Estimates, from a fitted model

EuRu<sub>4</sub>As<sub>12</sub> (room temperature) — ML-estimated C_11: 225 gigapascals